According to ML-r²SCAN+rVV10 with HSE06 band edges, monolayer PbI2 on Ru(0001) (remark: this method failed a lab check) has a barrier height Φ_Bn of 0.02 eV. At the ML-r²SCAN+rVV10 with HSE06 band edges level, Rh(111)/1L-ZrS2 (remark: this method failed a lab check) shows a barrier height Φ_Bn of 0.64 eV. According to ML-r²SCAN+rVV10 with HSE06 band edges, monolayer Bi2Se3 on Ir(110) (remark: this method failed a lab check) has a barrier height Φ_Bn of -0.53 eV. According to ML-r²SCAN+rVV10 with HSE06 band edges, ZrTe2/1L-ZrS3 (remark: this method failed a lab check) has a barrier height Φ_Bn of 0.36 eV. At the ML-r²SCAN+rVV10 with HSE06 band edges level, AuIn2(111)/1L-GeSe (remark: this method failed a lab check) shows a barrier height Φ_Bn of 0.81 eV. At the ML-r²SCAN+rVV10 with HSE06 band edges level, IrTe2/1L-Sb2Te3 (remark: this method failed a lab check) shows a barrier height Φ_Bn of 0.23 eV. At the ML-r²SCAN+rVV10 with HSE06 band edges level, TaC(100)/1L-WSi2N4 (remark: this method failed a lab check) shows a barrier height Φ_Bn of 0.39 eV. At the ML-r²SCAN+rVV10 with HSE06 band edges level, monolayer WSSe (Se side down) on Pd(100) (remark: this method failed a lab check) shows a barrier height Φ_Bn of 1.25 eV. At the ML-r²SCAN+rVV10 with HSE06 band edges level, PdTe2/1L-MoSSe (S side down) (remark: this method failed a lab check) shows a barrier height Φ_Bn of 0.49 eV. According to ML-r²SCAN+rVV10 with HSE06 band edges, monolayer α-In2Se3 (tetrahedral In down) on Ga(010) (remark: this method failed a lab check) has a barrier height Φ_Bn of 0.32 eV. According to ML-r²SCAN+rVV10 with HSE06 band edges, CuZn(110)/1L-BiOBr (remark: this method failed a lab check) has a barrier height Φ_Bn of -0.25 eV. At the ML-r²SCAN+rVV10 with HSE06 band edges level, monolayer BiOBr on Td-WTe2 (remark: this method failed a lab check) shows a barrier height Φ_Bn of -0.16 eV. According to ML-r²SCAN+rVV10 with HSE06 band edges, NiTe2/1L-MoSe2 (remark: this method failed a lab check) has a barrier height Φ_Bn of 0.80 eV. At the ML-r²SCAN+rVV10 with HSE06 band edges level, Rh(100)/1L-MoSSe (S side down) (remark: this method failed a lab check) shows a barrier height Φ_Bn of 0.75 eV. According to ML-r²SCAN+rVV10 with HSE06 band edges, monolayer PtSe2 on VN(100) (remark: this method failed a lab check) has a barrier height Φ_Bn of 0.52 eV. According to ML-r²SCAN+rVV10 with HSE06 band edges, monolayer ZrS3 on Rh(110) (remark: this method failed a lab check) has a barrier height Φ_Bn of 0.37 eV. At the ML-r²SCAN+rVV10 with HSE06 band edges level, VS2/1L-SnS2 (remark: this method failed a lab check) shows a barrier height Φ_Bn of 0.61 eV. According to ML-r²SCAN+rVV10 with HSE06 band edges, Ru(11-20)/1L-PtSe2 (remark: this method failed a lab check) has a barrier height Φ_Bn of 1.53 eV. According to ML-r²SCAN+rVV10 with HSE06 band edges, Zn(10-10)/1L-TiS3 (remark: this method failed a lab check) has a barrier height Φ_Bn of 0.21 eV. At the ML-r²SCAN+rVV10 with HSE06 band edges level, ZrSiSe/1L-ZrS3 (remark: this method failed a lab check) shows a barrier height Φ_Bn of 0.29 eV. At the ML-r²SCAN+rVV10 with HSE06 band edges level, In(101)/1L-WS2 (remark: this method failed a lab check) shows a barrier height Φ_Bn of 0.35 eV. According to ML-r²SCAN+rVV10 with HSE06 band edges, Au(100)/1L-MoSSe (S side down) (remark: this method failed a lab check) has a barrier height Φ_Bn of 0.51 eV. According to ML-r²SCAN+rVV10 with HSE06 band edges, monolayer BiOCl on TiS2 (remark: this method failed a lab check) has a barrier height Φ_Bn of 1.27 eV. At the ML-r²SCAN+rVV10 with HSE06 band edges level, Re(10-10)/1L-SnSe (remark: this method failed a lab check) shows a barrier height Φ_Bn of 0.55 eV.